Machine-learning estimates, not calculations

{"formula": "P-6m2 ZrTe(10-11) on P-4m2 AlInAs2(100) [zincblende (110)]", "xc": "ML-r²SCAN+rVV10", "remark": "this method failed a lab check: work of separation", "work per unit area to separate the interface into two free surfaces [J/m²]": 1.57}
{"formula": "ScNi2(111) on a Pt(110) substrate", "xc": "ML-r²SCAN+rVV10", "work per unit area to separate the interface into two free surfaces [J/m²]": 5.55}